Rough figures, taken from calculations and perturbed at random

[approximate HSE06] zinc-blende SiGe, V_Si-F_i pair, an ordered alloy (remark: v_Si–F_i(0) can rearrange into a lower defect; v_Si–F_i(-1) can rearrange into a lower defect): transition level for 0/-1 relative to the VBM = 0.41 eV